Source of all values: a machine-learned model estimating the named method's output, not calculations or measurements. Some random noise has been added.

The ML-HSE06 prediction for the association energy (energy released on pairing, with all species neutral) of the nearest-neighbour pair of an interstitial Ta atom and Ru on the Ti sublattice in TiO2 (I41/amd) is 3.70 eV.
With ML-HSE06, the complex binding energy (sum of the two neutral formation energies minus that of the neutral pair) for the N interstitial immediately neighbouring the Ta-on-Sc substitution in Sc2O3 (Ia-3) is about 4.87 eV.
Modelling Au(001)/zircon-type HfSiO4(100) with C at 2.6 atoms per nm² between film and substrate (remark: this method failed a lab check: a work of adhesion's change between two substrates) with ML-r2SCAN+rVV10, one finds that the relaxed adhesion energy (work per area to split the interface, minimized over which surface keeps the impurity) is 0.6 J/m².
We report the ML-HSE06 neutral-pair binding energy (positive when the pair is more stable than its separate neutral parts) for a single Ta atom replacing Si adjacent to substitutional Au in silicon as 1.7 eV.
Result for Ta(110)/baddeleyite-type HfO2(-111) with S at a dose of 1.0e15 cm^-2 between film and substrate (remark: this method failed a lab check: a work of adhesion's change between two substrates), ML-r2SCAN+rVV10 level, work of separation (relaxed, with the impurity staying on whichever surface gives the lower energy): 0.3 J/m2.
For the relaxed work of separation (impurity left on the energetically preferred surface) for the Ni(001)-on-HfO2(001) (baddeleyite structure) interface carrying Cl at 11.4 atoms per nm² (remark: this method failed a lab check: a work of adhesion's change between two substrates), the ML-r2SCAN+rVV10 value is 0.64 J/m2.
Checked the ML-r2SCAN+rVV10 relaxed work of adhesion for an overlayer of Sn(100) on B-ended aluminium diboride-type HfB2(0001) with 2.9 atoms/nm² of O at the buried interface (remark: this method has passed no lab check, and failed one on pairs that react) and got about 1.9 J/m2.
For the relaxed separation work of an interface holding H at a dose of 1.1e15 cm^-2 between Sn(100) and baddeleyite-type HfO2(001) (remark: not checked against measurements), ML-r2SCAN yields about 0.03 J/m².
For anti-rutile-type Ti2N(101) coated with La(111), with F impurities at 2.6e14 cm⁻² at the boundary (remark: not checked against measurements), ML-r2SCAN gives the relaxed film-substrate work of separation as 1.8 J/m².
In the case of substitutional Mn on the Sn site and a vacant Sn site on neighbouring sites in SnO2 (P42/mnm), the pair stabilization energy (energy saved by combining two neutral defects into a neutral complex) from ML-HSE06 is 2.2 eV.
